ML estimates

With ML-r2SCAN, we obtain for ordered ZnSnSb0.5P1.5 (C2) an electronic permittivity of 13.
With ML-r2SCAN, we obtain for Cs3VO3Se (P21/m) an electronic permittivity of 3.1.
With ML-HSE06, we obtain for MnCrTaO6 (P42nm) an electronic permittivity of 6.1.
Calculations on Na2PdC2 (P-3m1) with ML-HSE06 yield an electronic permittivity of 5.7.
With ML-HSE06, on the structure from r2SCAN+U, we obtain for TaZn2Sb3O12 (Pc) an electronic permittivity of 4.1.
Calculations on H37C23N4O14 (I4/mcm) with ML-r2SCAN and r2SCAN+rVV10 yield an electronic permittivity of 2.7.
Calculations on LiBe2(BO3)F2 (R32) with ML-HSE06 yield an electronic permittivity of 2.1.
With ML-HSE06, we obtain for Ba2CO4 (Pnma) an electronic permittivity of 3.1.